A fitted model's guesses for possibly hypothetical materials:

Ba2AlTaO6 (Fm-3m, cubic) / ML-r²SCAN shifted to the HSE06 gap / direct optical absorption coefficient α at λ = 589 nm: 0.0 per μm
Al6CoCu2Sb3O18 (P2_1, monoclinic) / ML-r²SCAN+rVV10 shifted to the HSE06 gap / direct optical absorption coefficient α at λ = 589 nm: 0.1 per μm
LiSr3Mg3(BO3)3Cl4 (R3m, rhombohedral) / ML-r²SCAN shifted to the HSE06 gap / direct optical absorption coefficient α at λ = 589 nm: 0.0 per μm
ordered Sr4Si0.5Ge0.5O6 (P1, triclinic) / ML-r²SCAN+U shifted to the HSE06 gap / direct optical absorption coefficient α at λ = 589 nm: 0.0 per μm
BaTcH9 (P6_3/mmc, hexagonal) / ML-r²SCAN shifted to the HSE06 gap / direct optical absorption coefficient α at λ = 589 nm: 0.0 per μm
Ba2(Ti3O3N3)(OTiN) (P-1, triclinic) / ML-r²SCAN shifted to the HSE06 gap / direct optical absorption coefficient α at λ = 589 nm: 0.0 per μm
Tl3OAt (P6_3/mmc, hexagonal) / ML-r²SCAN shifted to the HSE06 gap+SOC / direct optical absorption coefficient α at λ = 589 nm: 17.5 per μm
Na2UCl6 (P4_2/mnm, tetragonal) / ML-r²SCAN+U shifted to the HSE06 gap / direct optical absorption coefficient α at λ = 589 nm: 0.0 per μm
Cs2Ti4O9 (C2/m, monoclinic) / ML-r²SCAN shifted to the HSE06 gap / direct optical absorption coefficient α at λ = 589 nm: 0.0 per μm
Li3SbS4 (I-42m, tetragonal) / ML-r²SCAN shifted to the HSE06 gap / direct optical absorption coefficient α at λ = 589 nm: 0.0 per μm
NaIn2Ga3Hg2Te8 (Cc, monoclinic) / ML-r²SCAN+rVV10 shifted to the HSE06 gap / direct optical absorption coefficient α at λ = 589 nm: 9.6 per μm
Al3Si2P3 (R3m, rhombohedral) / ML-r²SCAN+rVV10 shifted to the HSE06 gap / direct optical absorption coefficient α at λ = 589 nm: 0.2 per μm
SnGeSe3 (Pnma, orthorhombic) / ML-r²SCAN+rVV10 shifted to the HSE06 gap / direct optical absorption coefficient α at λ = 589 nm: 17.9 per μm
C2H8Br3CuPO (P-1, triclinic) / ML-r²SCAN+rVV10 shifted to the HSE06 gap / direct optical absorption coefficient α at λ = 589 nm: 0.0 per μm
C3Cs7ClN6 (C2/m, monoclinic) / ML-r²SCAN+rVV10 shifted to the HSE06 gap / direct optical absorption coefficient α at λ = 589 nm: 0.0 per μm
α-KAl(NH2)4 / ML-r²SCAN shifted to the HSE06 gap / direct optical absorption coefficient α at λ = 589 nm: 0.0 per μm